At the ML-r²SCAN level, monoclinic Ni2Sr3Ge4 [C2/m, no. 12] shows an interband ε2 (5 eV) of 6.64.